Estimates for ideal, clean interfaces

* P213 PdGa(100) on I41md TaAs(001): ML-estimated r2SCAN+rVV10 ideal work of separation (W_sep) 3.91 J/m^2
* tetragonal HfSiS(001)/HfO2(100) [Pca21] junction: ML-estimated r2SCAN+rVV10 (remark: this method failed a lab check: work of separation) ideal work of separation (W_sep) 1.85 J/m^2